Calculated results with some random noise added

formula & case & theory & binding energy (positive if they attract) (v_Si(-1) + H_i(+1) → v_Si–H_i(0)) [eV] \\
\hline
zinc-blende Si$_{0.5}$Ge$_{0.5}$ & silicon vacancy complexed with a hydrogen interstitial defect (V$_{Si}$–H$_{i}$), atomically ordered alloy & approximate hybrid DFT (HSE06) & 1.86 \\